Learned estimates of DFT results (not calculations)

Crystal, Space group, Method, Result
CdAg7ClF8, "P21/m, No. 11", ML-HSE, predicted band gap Eg 1.49 eV
TiGe2N4 (01-11) surface, "P-3m1, No. 164", ML-r²SCAN, ionization potential 5.71 eV